Surrogate-model predictions

surrogate r2SCAN+rVV10 gives P63/mmc Co(10-11) on Pnma SrZnO2(001) (remark: this method failed a lab check: work of separation) a W_sep of 1.77 J m⁻².